Surrogate-model predictions

{"formula": "polar orthorhombic HfO2", "case": "C on Hf's site next to Cu on Hf's site", "xc": "ML-HSE06", "remark": "shallow levels aren't counted", "CBM-referenced depth of ε(-7/-8) [eV]": 0}